Sc2VAu9 [P4/mmm], (001) surface
functional: ML-r²SCAN
adsorption energy of H by r2SCAN: 0.08 eV

K2NaInF6 [Cm]
functional: ML-r²SCAN
shear modulus: 18.7 GPa